At the ML-DFT-r2SCAN level, CuHo3GeS7(10-10) surface [P6_3, hexagonal] shows a surface energy of 0.65 J/m2.

According to ML-DFT-r2SCAN, Ti2BaCaO6 [I-42m, tetragonal] has a formation energy of -3.40 eV per atom.

At the ML-DFT-r2SCAN level, Li6PuO6 [R-3m] shows a shear modulus of 40.9 GPa.

According to ML-r2SCAN+rVV10, SnNaH [P2_1/m, monoclinic] has an estimated energy band gap of 0.28 eV.